To the reader: each result here is what a machine-learned model estimates the named functional would give, not a calculation or measurement. Some random noise has been added.

Using estimated r2SCAN, we find that the dopant segregation energy (positive if the dopant prefers the semiconductor interior to every interface site) for an interface between HfN and SiGe(110) containing the Bi_Si substitutional defect (remark: an idealized interface) is -1.49 eV.
For substitutional Al at the interface of Si(001) with an overlayer of amorphous AlO1.29N0.14 (remark: an idealized interface; a learned potential made the glass), estimated r2SCAN gives the interfacial segregation energy as about -1.34 eV.
As for the C-on-Si substitution at the plane of contact between VSi2 (CrSi2 type) and Si(110) (remark: an idealized interface), the solute segregation energy (energy with the dopant at its preferred interface site less that with it in the semiconductor) with estimated r2SCAN comes out at -1.0 eV.
According to estimated r2SCAN, the segregation energy for one Hf atom in an interstitial position at the ZrSi/Ge(110) interface (remark: an idealized interface) equals -3.5 eV.
